Estimates, from a fitted model

For each compound: ML-estimated energy of formation [eV/atom]; ML-estimated mean atomic volume [Å^3]; ML-estimated thermal conductivity [W m⁻¹ K⁻¹]
GeIr2S5 is -0.51 17.43 8.6
Bi2Sb4Se9 is -0.26 27.3 0.64
Al4CrO7 is -3.2 11.39 5.1
Bi2HgF8 is -2.1 13.98 0.64
Ga$_{5}$Co$_{3}$ is -0.29 13.63 15.0
Ta$_{5}$Pd$_{2}$ is -0.20 17.10 15.0
Gd$_{2}$MgRuO$_{6}$ is -2.9 11.72 3.16
KScPd3Se2S6 is -0.78 21.7 2.24